# Output of a DFT surrogate (not calculations)

[ML-GW (G₀W₀@r²SCAN)] trigonal FrCsLiSb (#164): predicted energy band gap = 1.37 eV
[ML-r²SCAN+rVV10] MnSeO4 (Cmcm), (112) surface: ionization potential = 6.87 eV
[ML-r²SCAN+U and HSE06] triclinic MgTi10Cr3O26 (#2): ε(0) = 33.5
[ML-r²SCAN, from the Fermi surface] rhombohedral Lu2CuP3Pd (#166): mean plasma frequency = 2.98 eV
[ML-r²SCAN] rhombohedral La3Rh2Pt (#167), (11-20)-oriented surface: surface formation energy = 0.93 J/m2
[ML-r²SCAN] Fe7Co24Ge (Pm-3m), (210) surface: E_vac − EF = 4.50 eV
[ML-DD-RSH-CAM] monoclinic K2TeI6 (#14), point defect H_i (remark: further charges may be stable): acceptor level (0/1-) above Ev = 1.82 eV
[ML-r²SCAN] amorphous Mo-Si-Al (17 at.% Si and 16 at.% Al, balance Mo) (remark: a learned potential made the glass; the modulus is about 15% above a fully relaxed glass's): modulus of elasticity in tension = 190 GPa
[ML-r²SCAN] RbCaBr3 (R-3), (0001) surface: ionization potential = 6.59 eV
[ML-r²SCAN+U] trigonal CoClO4 (#152): effective mass of a hole (m*h) = 16.0 m0
[ML-r²SCAN with HSE06 band edges] O-terminated diamond(110)–RhGa interface (remark: this method failed a lab check): electron injection barrier = 3.79 eV
[ML-r²SCAN+rVV10 with HSE06 band edges] CuAu(101) on corundum-type Ga2O3(01−12): electron injection barrier = 1.52 eV
[ML-r²SCAN+rVV10] cubic ErSb(100) on a face-centered cubic Rh(111) substrate (remark: this method failed a lab check): work per unit area to separate the interface into two free surfaces = 2.88 J/m2
[ML-r²SCAN+rVV10 with HSE06 band edges] cubic RuGe(100) covered by orthorhombic AlGaN2(010) [wurtzite (10-10)]: VBM of AlGaN2 relative to RuGe = -2.00 eV
[ML-r²SCAN] tetragonal Ir3GaZn2 (#123): ωp = 6.94 eV
[ML-HSE06] tetragonal Y2CuAu3As4 (#115): predicted energy band gap = 0.00 eV